Approximate values from a learned model for known or invented materials:

Crystal & Method & Remark & Result \\
\hline
a-SnO$_{2}$–Al$_{2}$O$_{3}$ (68.4 mol% SnO$_{2}$, 31.6 mol% Al$_{2}$O$_{3}$) & ML-r2SCAN with HSE06's shift & a learned potential made the glass; this method failed a lab check & estimated Tauc gap 3.06 eV \\
β-Mo$_{2}$N(101)/monoclinic ZrSe$_{3}$(001) & ML-r2SCAN+rVV10 with HSE06 band edges & this method failed a lab check & electron barrier 0.07 eV \\